# ML estimates for known or invented materials

We ran ML-r²SCAN on As2 Co2 Fe1 Ru1 Y1 in Amm2 and found that its Young's modulus E is 177 GPa.

When Pt6 Sr3 Ta1 Ti6 Zn7 in P4mm is calculated with ML-r²SCAN, the imaginary part of the interband dielectric function at 0.75 eV is 41.7.

When As3 Rh1 Zn3 in Pca2_1 is calculated with ML-r2SCAN+rVV10, the crystallographic density D_x is 6.84 g/cc.

When In1 Ni1 Te1 in Pmn2_1 is calculated with ML-r²SCAN, the crystallographic density D_x is 7.69 g/cc.

When Ru(0001) on CaSnO3(001) (orthorhombic perovskite structure) is calculated with ML-r2SCAN+rVV10 (remark: this method failed a lab check), the contact angle is 108 °.

We ran ML-r²SCAN on C1 Mn4 N2 Ti3 V2 in Pm and found that its imaginary part of the interband dielectric function at 0.75 eV is 38.7.

When Ag2 Ni3 in R-3m is calculated with ML-r²SCAN, the ρ_0λ product is 8.4 ×10⁻¹⁶ Ω m².

When Ge3 P1 S1 Te1 in P2_1/m is calculated with ML-r2SCAN+rVV10, the small-sphere absorption in water over the 400–700 nm range is 8.54 μm²/μm³.